Values estimated by a neural network for materials that may not exist (not simulated directly)

With ML-r²SCAN+rVV10 with HSE06 band edges, we obtain for a ScAlN₂(010) [wurtzite (10-10)]/RbTmS₂(0001) stack (remark: 4f levels left out) a valence offset (film less substrate) of -2.13 eV.
With ML-HSE06, we obtain for V₄CuNiO₁₂ (vanadium copper nickel oxide) (space group Pm) an estimated band gap of 2.95 eV.